Output of a DFT surrogate for materials that may not exist (not simulated directly):

RbSmAl2Se3O2 (#166) by ML-r²SCAN+rVV10 (remark: 4f levels left out) → predicted volume deformation potential of the band gap a_V 0.43 eV
Si9H19C9N (C2/c) by ML-r²SCAN+rVV10 → predicted volume deformation potential of the band gap a_V 0.79 eV
Te16SeO47 (C2) by ML-r²SCAN → predicted volume deformation potential of the band gap a_V -6.56 eV
SeO2I2 (Fdd2) by ML-r²SCAN+rVV10 → predicted volume deformation potential of the band gap a_V 1.18 eV
BaBAsO5 (P3121) by ML-r²SCAN → predicted volume deformation potential of the band gap a_V -2.84 eV
BaAs2O6 (#162) by ML-r²SCAN → predicted volume deformation potential of the band gap a_V -6.89 eV
Ca2GaTiO5 (#9) by ML-r²SCAN+U → predicted volume deformation potential of the band gap a_V 1.36 eV
SrInSbO (#186) by ML-r²SCAN → predicted volume deformation potential of the band gap a_V -2.03 eV
BaB12F12 (P31c) by ML-r²SCAN → predicted volume deformation potential of the band gap a_V -0.59 eV
BiHfTeO6 (#2) by ML-r²SCAN → predicted volume deformation potential of the band gap a_V -0.18 eV
Ag2Zr3OF12 (#166) by ML-r²SCAN → predicted volume deformation potential of the band gap a_V 3.02 eV
Bi3Al5O12 (#119) by ML-r²SCAN+rVV10 → predicted volume deformation potential of the band gap a_V 1.11 eV
B3H30C11N4 (#15) by ML-r²SCAN+rVV10 → predicted volume deformation potential of the band gap a_V -2.08 eV
C20H15PN2Sn (#15) by ML-r²SCAN+rVV10 → predicted volume deformation potential of the band gap a_V 1.34 eV
Si4H6N11TlO2 (#15) by ML-r²SCAN+rVV10 → predicted volume deformation potential of the band gap a_V -2.14 eV
C16H14Cl2CuN4S2 (P21/c) by ML-r²SCAN+rVV10 → predicted volume deformation potential of the band gap a_V 0.23 eV
C26H10F2N4S2 (P-1) by ML-r²SCAN+rVV10 → predicted volume deformation potential of the band gap a_V 0.63 eV
Ni2B3W(PO4)6 (#146) by ML-r²SCAN+U → predicted volume deformation potential of the band gap a_V -0.22 eV
Lu3TaO6 (P21/c) by ML-r²SCAN → predicted volume deformation potential of the band gap a_V 0.89 eV
NaMgAlIn2P4O16 (#15) by ML-r²SCAN → predicted volume deformation potential of the band gap a_V -6.26 eV
BaCaF6 (#12) by ML-r²SCAN → predicted volume deformation potential of the band gap a_V 0.93 eV
MnThTe3 (Cmcm) by ML-r²SCAN → predicted volume deformation potential of the band gap a_V 2.33 eV
PbLa4Ti4O15 (#165) by ML-r²SCAN+U → predicted volume deformation potential of the band gap a_V 0.80 eV
C4H12Sb3Sc2N2O10 (#2) by ML-r²SCAN+U+rVV10 → predicted volume deformation potential of the band gap a_V 2.95 eV
BaSe3 (Pc) by ML-r²SCAN+rVV10 → predicted volume deformation potential of the band gap a_V 1.62 eV
ScNbO4 (I41md) by ML-r²SCAN → predicted volume deformation potential of the band gap a_V -1.71 eV
Zn3CoSe4 (I-42m) by ML-r²SCAN → predicted volume deformation potential of the band gap a_V 0.49 eV
C12Sr9MgN2O8 (#9) by ML-r²SCAN+rVV10 → predicted volume deformation potential of the band gap a_V 0.68 eV
In2CrF8 (#12) by ML-r²SCAN+U → predicted volume deformation potential of the band gap a_V 1.92 eV
lanthanum chromite (LaCrO3) (#74) by ML-r²SCAN+U → predicted volume deformation potential of the band gap a_V -0.52 eV
SrTi2SnO6 (#38) by ML-r²SCAN → predicted volume deformation potential of the band gap a_V 3.66 eV
C6H6CeSeO8S (#2) by ML-r²SCAN+rVV10 → predicted volume deformation potential of the band gap a_V -0.62 eV